Within ML-DFT-r2SCAN, CsSr2In2GaH12 in P-1 (at 300 K) is found to have an isotopically pure lattice thermal conductivity of 1.04 W/(m K).
Within ML-DFT-r2SCAN, Be₁₃NiS₁₄ in #143 (temperature: 300) is found to have a mean lattice thermal conductivity with one isotope of each element at 300 K by the Boltzmann equation in r2SCAN of 31.5 W/(m K).
Fe₂MgS₄ in #63 (T = 300 K) was studied in ML-r²SCAN+U, where its isotopically pure lattice thermal conductivity equals 2.11 W/(m K).
CuMg14AlO16 in Pmmm (at 300 K) was studied in ML-DFT-r2SCAN, where its isotopically pure lattice thermal conductivity equals 10.7 W/(m K).
Within ML-DFT-r2SCAN, Ga7AlAs8 in F-43m is found to have a mean lattice thermal conductivity with one isotope of each element at 300 K by the Boltzmann equation in r2SCAN of 36 W/(m K).
W₃Cd₃U₉Rb₁₂O₄₁ in #75 (T = 300 K) was studied in ML-DFT-r2SCAN, where its isotopically pure lattice thermal conductivity equals 2.37 W/(m K).
Within ML-DFT-r2SCAN, NiZrGe in #216 (temperature: 300) is found to have a mean lattice thermal conductivity with one isotope of each element at 300 K by the Boltzmann equation in r2SCAN of 22.4 W/(m K).
Within ML-DFT-r2SCAN, Be₆ZnMgO₈ in #119 (T = 300 K) is found to have an isotopically pure lattice thermal conductivity of 47 W/(m K).